Q: What does ML-r2SCAN+SOC give for NaGa5Cl6 [C2/m, monoclinic]?
A: The conduction band spin-splitting energy is 0.0 meV.

Q: What does ML-r2SCAN+SOC give for Ra(H2PO4)2 [P1]?
A: The conduction band spin-splitting energy is 0.0 meV.

Task: estimate the ML-r2SCAN+SOC result for ordered K0.5Rb0.5I [C2/m, monoclinic].
Answer: conduction band spin-splitting energy 0.0 meV

Q: What does ML-r2SCAN+SOC give for K4La4Tl3Ag2Br21 [P1, triclinic]?
A: The conduction band spin-splitting energy is 14.1 meV.

Task: estimate the ML-r2SCAN+SOC result for GeTeS4 [P2/m].
Answer: conduction band spin-splitting energy 0.0 meV

Task: estimate the ML-r2SCAN+SOC result for C12H8AgN2O4 [P21/c].
Answer: conduction band spin-splitting energy 0.0 meV

Q: What does ML-r2SCAN+SOC give for SrLa2O4 [I-42d, tetragonal]?
A: The conduction band spin-splitting energy is 0.0 meV.

Q: What does ML-r2SCAN+SOC give for Bi3ScS6 [P21/m, monoclinic]?
A: The conduction band spin-splitting energy is 0.0 meV.